Estimates for ideal, clean interfaces

AlSb(110) [F$\bar{4}$3m] covered by Mo$_{3}$B$_{2}$(201) [P4/mbm] / ML-predicted r2SCAN+rVV10 (remark: this method failed a lab check: work of separation) / work of separation (WoS) 2.16 J m⁻²
Al(111) [Fm$\bar{3}$m] covered by Rh(100) [Fm$\bar{3}$m] / ML-predicted r2SCAN+rVV10 / work of separation (WoS) 5.5 J m⁻²
MoO$_{2}$(010) [P2$_{1}$/c] covered by MnAl(201) [P4/mmm] / ML-predicted r2SCAN+rVV10 / work of separation (WoS) 2.48 J m⁻²
AgI(111)B [F$\bar{4}$3m] covered by NbBO$_{4}$(110) [I4$_{1}$/amd] / ML-predicted r2SCAN+rVV10 / work of separation (WoS) 0.2 J m⁻²
BaZnO$_{2}$(10$\bar{1}$0) [P3$_{1}$21] covered by Ba$_{2}$ZrO$_{4}$(110) [I4/mmm] / ML-predicted r2SCAN+rVV10 / work of separation (WoS) 1.32 J m⁻²
FeAs$_{2}$(101) [Pnnm] covered by InGaP$_{2}$(100) [P$\bar{4}$m2] [zincblende (110)] / ML-predicted r2SCAN+rVV10 / work of separation (WoS) 1.36 J m⁻²
Pnma Sn2S3(001) on I-42d CuPN2(100) / ML-predicted r2SCAN+rVV10 / work of separation (WoS) 1.03 J m⁻²
Pt$_{3}$Ge$_{2}$(100) [Pnma] covered by HfTe$_{2}$(0001) [P$\bar{3}$m1] / ML-predicted r2SCAN+rVV10 / work of separation (WoS) 1.17 J m⁻²